Within ML-DFT (r2SCAN), trigonal V2Be2MgO8 (P-3) is found to have a predicted E_g of 3.75 eV.